Surrogate-model predictions

## HfO2 [Pca21], complex of sodium on the hafnium site and silicon substituting for hafnium
ML-estimated HSE06 results
remark: shallow levels aren't counted
(0/-1) level measured from the valence band maximum: 1.03 eV